RhGe contact to GaN (0001) / ML-DFT (r2SCAN) / interface energy per unit area: 1.69 J/m²
Zr2Pd contact to InGaAs2 (001) / ML-DFT (r2SCAN) / interface energy per unit area: -0.47 J/m²
Nb3Pt contact to Ge (110) / ML-DFT (r2SCAN) / interface energy per unit area: 0.67 J/m²
CaSi contact to AlN (10-10) / ML-DFT (r2SCAN) / interface energy per unit area: 1.65 J/m²